These calculated values have been blurred a little, so none is exact

approximate HSE06 run on m-HfO2, extra, interstitial F atom beside an In_Hf substitution (remark: In_Hf–F_i(0) can rearrange into a lower defect; the host may rearrange around In_Hf–F_i(0); In_Hf–F_i can rearrange into a lower defect) finished: distance of the 0/-2 level below the conduction band = 3.38 eV